Machine-learning estimates, not calculations

film of cubic CdSe (110) on tetragonal BaHBr (001) | ML-estimated r2SCAN+rVV10 | work of separation (WoS) 0.25 J/m2
film of cubic LaH2 (111) on cubic NiMnSb (100) | ML-estimated r2SCAN+rVV10 | work of separation (WoS) 2.11 J/m2
film of monoclinic Co2Al9 (001) on cubic PbS (110) | ML-estimated r2SCAN+rVV10 (remark: this method failed a lab check: work of separation) | work of separation (WoS) 1.25 J/m2
P-31c Ti3O(10-11) on I-42d ZnGeP2(110) | ML-estimated r2SCAN+rVV10 (remark: this method failed a lab check: work of separation) | work of separation (WoS) 3.21 J/m2
Fm-3m CaTe(100) on I41/a BaAu2O4(112) | ML-estimated r2SCAN+rVV10 | work of separation (WoS) 1.76 J/m2
film of rhombohedral PdCoO2 (01-15) on tetragonal BaS3 (100) | ML-estimated r2SCAN+rVV10 (remark: this method failed a lab check: work of separation) | work of separation (WoS) 1.5 J/m2
film of cubic Mo3Si (111) on trigonal Pr2O2S (0001) | ML-estimated r2SCAN+rVV10 (remark: this method failed a lab check: work of separation) | work of separation (WoS) 2.26 J/m2
film of tetragonal Zr2Si (211) on cubic Au (111) | ML-estimated r2SCAN+rVV10 | work of separation (WoS) 3.14 J/m2
film of tetragonal NbAs (001) on cubic BaSe (100) | ML-estimated r2SCAN+rVV10 (remark: this method failed a lab check: work of separation) | work of separation (WoS) 1.27 J/m2
film of cubic AgBr (100) on cubic Ca3PN (100) | ML-estimated r2SCAN+rVV10 | work of separation (WoS) 1.49 J/m2
Cmcm BaPd(111) on P-6m2 WN(10-10) | ML-estimated r2SCAN+rVV10 | work of separation (WoS) 1.57 J/m2
film of hexagonal Nd (0001) on hexagonal Zr (10-11) | ML-estimated r2SCAN+rVV10 | work of separation (WoS) 2.61 J/m2
film of tetragonal Nb3Si2 (100) on monoclinic Bi2O3 (010) | ML-estimated r2SCAN+rVV10 (remark: this method failed a lab check: work of separation) | work of separation (WoS) 1.59 J/m2
film of cubic Fe (111) on orthorhombic FeSe2 (010) | ML-estimated r2SCAN+rVV10 (remark: this method failed a lab check: work of separation) | work of separation (WoS) 2.26 J/m2
film of monoclinic Ti8Se3 (001) on trigonal Ni2In3 (01-11) | ML-estimated r2SCAN+rVV10 | work of separation (WoS) 2.25 J/m2
film of orthorhombic NiSi (001) on cubic Ta (110) | ML-estimated r2SCAN+rVV10 | work of separation (WoS) 4.28 J/m2
film of rhombohedral Bi (01-15) on cubic NbC (100) | ML-estimated r2SCAN+rVV10 | work of separation (WoS) 0.76 J/m2
film of tetragonal CuGaSe2 (110) on orthorhombic CaZrO3 (001) | ML-estimated r2SCAN+rVV10 | work of separation (WoS) 1.01 J/m2
film of cubic TiC (100) on hexagonal Ru2B3 (10-10) | ML-estimated r2SCAN+rVV10 | work of separation (WoS) 4.36 J/m2
AgMg (110) coating on RuO2 (101) (rutile structure) | ML-estimated r2SCAN+rVV10 (remark: this method has passed no lab check, and failed one on pairs that react) | interfacial cleavage energy 2.46 J/m2
film of trigonal HfTe2 (0001) on tetragonal Pt2Si (112) | ML-estimated r2SCAN+rVV10 | work of separation (WoS) 0.74 J/m2
Pm-3m NbRh3(111) on P63/mmc Ta4AlC3(0001) | ML-estimated r2SCAN+rVV10 | work of separation (WoS) 5.37 J/m2
film of cubic ZrB12 (110) on orthorhombic Cs2P3 (001) | ML-estimated r2SCAN+rVV10 (remark: this method failed a lab check: work of separation) | work of separation (WoS) 0.57 J/m2
film of hexagonal Hf (0001) on cubic CuS2 (110) | ML-estimated r2SCAN+rVV10 | work of separation (WoS) 4.77 J/m2